Machine-learning estimates for materials that may not exist

With ML-r2SCAN+rVV10, we obtain for H12Mg12O16Y2 in P2_1, monoclinic a shear elastic modulus of 41.7 GPa. Calculations on the Ir-Pt-Zn compound IrPtZn5 in P4/mmm, tetragonal with ML-r²SCAN yield a shear elastic modulus of 46.9 GPa. Calculations on the Cr-Pd-Pt compound CrPd2Pt in P4/mmm, tetragonal with ML-r²SCAN yield a shear elastic modulus of 74 GPa. Calculations on AlGe5Ir2NiY2 in I-4m2, tetragonal with ML-r²SCAN yield a shear elastic modulus of 50 GPa. Calculations on AgBa6Si in Cmc2_1, orthorhombic with ML-r²SCAN yield a shear elastic modulus of 6.5 GPa. With ML-r2SCAN+rVV10, we obtain for Sr6Hg2YO9 (strontium mercury yttrium oxide) in P-31m, trigonal a shear elastic modulus of 30.4 GPa. Calculations on La2ZnCdFe2O8 in P-1 with ML-r2SCAN+U yield a shear elastic modulus of 47.3 GPa. Calculations on Ga3Pb7ScTl14Y7 in Cmm2, orthorhombic with ML-GGA-PBEsol yield a shear elastic modulus of 21.3 GPa. Calculations on ordered Mg0.0625Hg0.4375Zn0.5S in P1, triclinic with ML-r²SCAN yield a shear elastic modulus of 22.6 GPa. Calculations on the Na-Nd-Hg compound NaNd4Hg5 in R-3m, rhombohedral with ML-r²SCAN yield a shear elastic modulus of 19.4 GPa. With ML-r²SCAN, we obtain for Sr3Ca2Sn2N6 (strontium calcium tin nitride) in C2/m, monoclinic a shear elastic modulus of 40.9 GPa. With ML-GGA-PBEsol, we obtain for Sc5Co in C2/m a shear elastic modulus of 36.5 GPa.